Values estimated by a neural network for real and hypothetical materials.

We ran ML-r²SCAN on the (10-1) facet of Ba5CaO6 in C2/m (from the bulk band edges) and found that its ionisation energy is 3.27 eV.

When GaN (11−20) with a Sr (001) overlayer is calculated with ML-r2SCAN+rVV10 (remark: this method failed a lab check), the reversible work per unit area to separate the interface into two free surfaces is 1.48 J/m2.

We ran ML-r2SCAN+rVV10 on C14H8CuN8 in Cc and found that its mh* is 14.6 m_e.

We ran ML-HSE on the Bi_i defect in BaBi2O6 in P-31m (remark: further charges may be stable) and found that its (1+/0) thermodynamic transition level above the valence band edge is 2.84 eV.

When In3Ir on amorphous HfO2 is calculated with ML-r²SCAN (remark: a learned potential made the glass; this method failed a lab check), the effective work function is 3.93 eV.

When NaSr2Al2H11 in I4/mmm is calculated with ML-HSE, the estimated bandgap is 3.53 eV.

When cubic SrZrO3 (110) covered by TiO2 (100) [P42/mnm] is calculated with ML-r2SCAN+rVV10 with HSE06 band edges, the valence band discontinuity ΔEv (positive if higher in TiO2) is 0.34 eV.

When amorphous Fe79Co13Ta8 is calculated with ML-r²SCAN (remark: a learned potential made the glass; the modulus is about 15% above a fully relaxed glass's), the E-modulus is 154 GPa.

When amorphous Hf69La19Zr12 oxynitride with 34% N is calculated with ML-r2SCAN+rVV10 (remark: a learned potential made the glass), the per-atom formation energy is -3.02 eV atom⁻¹.

When Er2HfS5 in Pnma (temperature: 300) is calculated with ML-r2SCAN+rVV10, the isotopically pure average lattice thermal conductivity at 300 K (r2SCAN, BTE) is 3.5 W/(m K).

When bilayer Pb3Cu2Te6 is calculated with ML-r2SCAN+rVV10 (remark: this method failed a lab check), the energy per unit area required to separate the layers is 0.417 J/m2.

When YScO3/SrHfO3 on SrSnO3(001) is calculated with an ML model of a dielectric-dependent hybrid + spin-orbit coupling (remark: this method failed a lab check), the valence band discontinuity ΔEv (positive if higher in YScO3) is 0.64 eV.

We ran ML-HSE06 + spin-orbit coupling on the In0.125Ga0.875N/Al0.6875Ga0.3125N heterojunction (substrate: GaN(0001)) (remark: this method failed a lab check) and found that its conduction band discontinuity ΔEc (positive if higher in Al0.6875Ga0.3125N) is 1.19 eV.

When Ni47Cu16In in I4/mmm is calculated with ML-r²SCAN, the shear modulus G is 86 GPa.

We ran ML-BEEF-vdW, on RPBE's structures on the (010) facet of Ni2CuGa in Pmmn and found that its E_ads of OOH (BEEF-vdW) is 3.34 eV.

When FeAsO4 in C2/m (at 300 K) is calculated with ML-r²SCAN, the phonon thermal conductivity of the isotopically pure crystal is 11.2 W/(m K).